Estimates for ideal, clean interfaces

I4/mcm Ni2B(101) on Fm-3m CaF2(111) by ML-estimated r2SCAN+rVV10 (remark: this method failed a lab check: work of separation) -> work of separation 0.77 J/m²
Cu₃Sn (001)/Nb₃Au (100) by ML-estimated r2SCAN+rVV10 -> work of separation 3.02 J/m²
TaMoN (001)/CdGeAs₂ (101) by ML-estimated r2SCAN+rVV10 (remark: this method failed a lab check: work of separation) -> work of separation 0.64 J/m²
Pm-3m BaNbO3(111) on Im-3m Na(110) by ML-estimated r2SCAN+rVV10 -> work of separation 0.89 J/m²
PrAlO₃ (112̄0)/BiAlO₃ (112̄0) by ML-estimated r2SCAN+rVV10 -> work of separation 3.66 J/m²
Ti₆O (101̄0)/Ti₂GaN (0001) by ML-estimated r2SCAN+rVV10 -> work of separation 3.96 J/m²
Ga (111)/rhombohedral GeTe (112̄0) by ML-estimated r2SCAN+rVV10 (remark: this method failed a lab check: work of separation) -> work of separation 0.99 J/m²
NiSi (011)/hexagonal BN (0001) by ML-estimated r2SCAN+rVV10 (remark: this method failed a lab check: work of separation) -> work of separation 0.38 J/m²
Pm-3m Pd3Sn(111) on I4/mmm VNi3(112) by ML-estimated r2SCAN+rVV10 -> work of separation 3.72 J/m²
SrPd₂ (111)/Pb (111) by ML-estimated r2SCAN+rVV10 -> work of separation 1.69 J/m²
LaZn₅ (101̄0)/Cr₅B₃ (001) by ML-estimated r2SCAN+rVV10 -> work of separation 3.77 J/m²
AlAs (100)/ZnSiAs₂ (100) by ML-estimated r2SCAN+rVV10 -> work of separation 1.92 J/m²
Pm-3n V3Ge(110) on C2/m TiO(20-1) by ML-estimated r2SCAN+rVV10 -> work of separation 3.37 J/m²
V₂O₅ (001)/LiCl (100) by ML-estimated r2SCAN+rVV10 -> work of separation 0.22 J/m²
PdCu₃ (110)/Sc₄C₃ (110) by ML-estimated r2SCAN+rVV10 (remark: this method failed a lab check: work of separation) -> work of separation 3.35 J/m²
Co₂FeGa (100)/HfGe₂ (010) by ML-estimated r2SCAN+rVV10 -> work of separation 3.78 J/m²
Pd (111)/Si (111) by ML-estimated r2SCAN+rVV10 (remark: this method failed a lab check: work of separation) -> work of separation 4.03 J/m²
Zr₉S₂ (001)/OsSb₂ (101) by ML-estimated r2SCAN+rVV10 (remark: this method failed a lab check: work of separation) -> work of separation 3.46 J/m²
Bi₂Ir₂O₇ (111)/BaF₂ (111) by ML-estimated r2SCAN+rVV10 (remark: this method failed a lab check: work of separation) -> work of separation 0.85 J/m²
BP (100)/Te₂SO₇ (010) by ML-estimated r2SCAN+rVV10 -> work of separation 1.05 J/m²
ZrB₁₂ (100)/Tb (0001) by ML-estimated r2SCAN+rVV10 -> work of separation 4.19 J/m²
BiInO₃ (010)/NbFeSb (110) by ML-estimated r2SCAN+rVV10 -> work of separation 2.37 J/m²
C2/m TaAs2(20-1) on R-3m SrCeN2(10-14) by ML-estimated r2SCAN+rVV10 (remark: this method failed a lab check: work of separation) -> work of separation 1.36 J/m²
BiOI (001)/GeF₂ (100) by ML-estimated r2SCAN+rVV10 -> work of separation 0.14 J/m²